Q: What does ML-r2SCAN+rVV10 give for Cu1 Hf1 Te3 Tl1 [Pnma, orthorhombic] (300 K)?
A: The isotopically pure lattice thermal conductivity is 0.61 W/(m K).